Surrogate-model predictions

{"formula": "4H-silicon carbide", "sg": "P6_3mc, No. 186", "case": "Ni hopping between interstitial positions, +1 charge state", "xc": "ML-HSE06", "migration barrier [eV]": 1.75}
{"formula": "monoclinic zirconia", "sg": "P2_1/c, No. 14", "case": "diffusion of O-site Se via O vacancies, +2 charge state", "xc": "surrogate HSE06", "migration barrier [eV]": 2.47}